ML estimates:

## HfPTa$_{2}$(100) slab (P4/nmm)
an ML model of the study of adsorption in HSE06 (starting from r2SCAN's structures) results
H adsorption energy (HSE06): -1.25 eV

## Bi(0001) on GaPO4(01−12) (berlinite structure)
ML-r2SCAN+rVV10 results
remark: this method failed a lab check
work of separation: 0.32 J m-2

## PbZr0.5Sn0.5O3/BiInO3 on NdScO3(001)
an ML model of a dielectric-dependent hybrid + spin-orbit coupling results
remark: this method failed a lab check
E$_{c}$(second layer) - E$_{c}$(first layer): 0.31 eV

## In$_{0.375}$Ga$_{0.625}$P/Ge$_{0.90625}$Sn$_{0.09375}$, (001) orientation, at the in-plane lattice constant of GaAs
ML-HSE06 + spin-orbit coupling results
remark: this method failed a lab check
E$_{v}$(first layer) - E$_{v}$(second layer): -1.16 eV

## HfCl$_{4}$ (hafnium tetrachloride) (C2/c)
ML-r2SCAN+rVV10 results
effective mass of a hole (m*$_{h}$): 4.2 m0

## CuIn5Te8 (C2)
ML-HSE06 with spin-orbit coupling where it matters, averaged at 300 K, over all directions results
⟨m$_{h}$*⟩ (HSE06): 0.51 m0

## AgF$_{10}$FeMo (C2)
ML-r2SCAN+U+rVV10 results
predicted energy band gap: 1.03 eV

## Yb$_{3}$Ge$_{5}$ on top of gallium phosphide (001)
ML-r²SCAN results
interfacial energy: 0.13 J m-2